Ba(BrO2)2·H2O in P2_1, No. 4 | ML-r²SCAN | bulk modulus 27.8 GPa
Ga4Ir2Ru in I4/mmm, No. 139 | ML-r²SCAN | bulk modulus 199 GPa
CoMgBaF7 in P2_1/c, No. 14 | ML-r2SCAN+U | bulk modulus 66 GPa
Y6Co2Sn in Immm | ML-r²SCAN | bulk modulus 56 GPa